Estimated by a model fitted to DFT

Task: estimate the ML-r2SCAN result for V_Si-mediated Ta_Si diffusion in 3C-CSi (2+ charge state).
Answer: migration barrier 5.7 eV

Task: estimate the ML-HSE06 result for a complex of an interstitial Fe atom and an interstitial Ni atom in diamond cubic Si [Fd-3m, No. 227] (remark: shallow levels aren't counted).
Answer: transition level above valence band (+1/0) 0.74 eV